Machine-learning estimates, not calculations

{"compound": "diamond cubic Si", "space_group": "Fd-3m", "system": "interstitial Li next to interstitial Na", "method": "surrogate HSE06", "Eb (neutral pair from neutral constituents, isolated defects minus complex) [eV]": 0}
{"compound": "monoclinic HfO2", "system": "Y on the Hf site complexed with P on the Hf site", "method": "ML-predicted HSE06", "Eb (neutral pair from neutral constituents, isolated defects minus complex) [eV]": 4.37}
{"compound": "beta-Si3N4", "system": "O interstitial complexed with Sb on the Si site", "method": "ML-estimated HSE06", "remark": "shallow levels aren't counted", "(+/-) thermodynamic transition level above the valence band edge [eV]": 1.48}
{"compound": "molybdenite (MoS2)", "space_group": "P63/mmc", "system": "Ti on the Mo site complexed with Ge on the Mo site", "method": "surrogate HSE06", "Eb (Fermi level at the valence band maximum, isolated defects minus complex) [eV]": 0.06}
{"compound": "corundum (Al2O3)", "system": "Na on the Al site complexed with N on the O site", "method": "estimated HSE06", "remark": "shallow levels aren't counted", "(4+/3+) thermodynamic transition level above the valence band edge [eV]": 0.67}
{"compound": "hexagonal La2O3", "space_group": "P-3m1", "system": "C interstitial complexed with Mn on the La site", "method": "estimated HSE06", "Eb (Mn(La)^{-} + C(i)^{-} ⇌ (Mn(La)–C(i))^{2-}, isolated defects minus complex) [eV]": 1.34}
{"compound": "low quartz (SiO2)", "system": "O interstitial complexed with the F interstitial", "method": "ML-estimated HSE06", "Eb (neutral pair from neutral constituents, isolated defects minus complex) [eV]": 1.91}
{"compound": "monoclinic Ga2O3", "system": "Ni interstitial complexed with Ti on the Ga site", "method": "ML-estimated HSE06", "remark": "shallow levels aren't counted", "(+/0) thermodynamic transition level above the valence band edge [eV]": 3.5}
{"compound": "wurtzite AlN", "space_group": "P63mc", "system": "Ga on Al's site next to interstitial H", "method": "estimated HSE06", "Eb (Fermi level at the conduction band minimum, isolated defects minus complex) [eV]": 0.06}
{"compound": "4H-SiC", "space_group": "P63mc", "system": "interstitial Mn (Mn(i)) diffusion, q = +1", "method": "ML-predicted r²SCAN", "migration barrier [eV]": 3.27}
{"compound": "h-BN", "system": "Y on the B site complexed with C on the N site", "method": "ML-estimated HSE06", "remark": "shallow levels aren't counted", "(3+/2+) thermodynamic transition level above the valence band edge [eV]": 0.04}
{"compound": "ZnGaInO4", "space_group": "P2/m", "system": "Br on the O site complexed with Al on the Ga site, ordered arrangement of the alloy atoms", "method": "ML-HSE06", "Eb (Fermi level at the valence band maximum, isolated defects minus complex) [eV]": 0.06}